| compound | theory | remark | ideal work of separation [J/m²] |
|---|---|---|---|
| tetragonal TiAl3(001) covered by cubic K2O(111) | ML-r2SCAN+rVV10 | this method failed a lab check | 0.40 |
| hexagonal InN(0001)A covered by tetragonal Sr4P2O(101) | ML-r2SCAN+rVV10 | this method failed a lab check | 1.97 |
| trigonal Ho2O2Se(0001) covered by zinc-blende BN(110) | ML-r2SCAN+rVV10 | this method failed a lab check | 1.22 |
| I41/amd YSi2(001) on P4/mmm SrNb4O6(001) | ML-r2SCAN+rVV10 | this method failed a lab check | 1.27 |
| MgCu2-type YNi2(111) covered by hexagonal Co(0001) | ML-r2SCAN+rVV10 | this method failed a lab check | 3.61 |
| P6/mmm VB2(10-11) on Pnnm CrB4(001) | ML-r2SCAN+rVV10 | this method failed a lab check | 4.13 |
| C2/m TaAs2(100) on I4/mmm Ba2ZrS4(101) | ML-r2SCAN+rVV10 | this method failed a lab check | 1.02 |
| tetragonal CuGaS2(101) covered by NaCl-type LiI(100) | ML-r2SCAN+rVV10 | this method failed a lab check | 0.35 |
| orthorhombic YF3(111) covered by cubic CaS(100) | ML-r2SCAN+rVV10 | this method failed a lab check | 0.78 |
| Cr2GaC(0001) (P63/mmc) covered by cubic CoSi2(110) | ML-r2SCAN+rVV10 | this method failed a lab check | 4.83 |
| cubic Si(100) covered by cubic RbHgF3(110), lattice match 3 | ML-r2SCAN+rVV10 | this method failed a lab check | 2.51 |
| α-BaCu2Se2(001) covered by tetragonal WO3(001) | ML-r2SCAN+rVV10 | this method failed a lab check | 0.89 |
| orthorhombic Ag2GeS3(110) covered by orthorhombic Hf3AlN(010) | ML-r2SCAN+rVV10 | this method failed a lab check | 3.83 |
| orthorhombic Ba2ZnBi2(110) covered by B1 TbTe(100) | ML-r2SCAN+rVV10 | this method failed a lab check | 0.54 |
| cubic GaP(110) covered by hexagonal CuAlO2(10-10), lattice match 3 | ML-r2SCAN+rVV10 | this method failed a lab check | 0.55 |
| monoclinic ZnSiO3(100) covered by rhombohedral CaMgC2O6(10-14) | ML-r2SCAN+rVV10 | this method failed a lab check | 1.02 |